# Approximate values from a learned model (not simulated directly)

formula & symmetry & case & method & remark & result \\
\hline
Na2CdSnTeS3 & Cm & neutral Na vacancy, Na-rich & ML-r²SCAN+rVV10 & - & E_form 2.88 eV \\
Ca-Rh-Zn-Ga compound CaRhZnGa2 & P-6 & - & ML-r2SCAN & - & compression modulus 81 GPa \\
cubic RbF(100) deposited on tetragonal Cu2ZnGeSe4(101), lattice match 3 & - & - & ML-r²SCAN+rVV10 & this method failed a lab check & separation work 0.30 J/m² \\
K2Zr2Si5O15(011) surface & P1 & from the bulk band edges & ML-HSE06 & - & ionization potential 8.04 eV \\
Ca-Au-In compound CaAu2In2 & Pnma & (111) face & ML-r2SCAN & - & γ_surf 0.78 J/m² \\
Y6CO3N2 & C2/m & neutral O vacancy, O-rich & ML-r2SCAN & - & E_form 6.64 eV \\
TlCu4Se3 & P4/mmm & (102) surface & ML-r2SCAN & - & γ_surf 0.23 J/m² \\
Sc3Cd2Co9RuAu2 & P21/m & - & ML-r2SCAN & - & compression modulus 134 GPa \\
RbPbIrCl6 (rubidium lead iridium chloride) & P-31c & - & ML-r²SCAN+rVV10 & - & compression modulus 18.7 GPa \\
InGaO3 (indium gallium oxide) & P63/mmc & Ho replacing Ga & ML-r²SCAN with HSE06 band edges & further charges may be stable; 4f levels left out & E(1+/0) - E_VBM 0.59 eV \\
amorphous Ca68B12Co20 & - & - & ML-r2SCAN & a learned potential made the glass & formation energy 0.04 eV per atom \\
InGaP2(110)/Au5Sn interface & - & - & ML-r2SCAN & - & interface energy 0.28 J/m² \\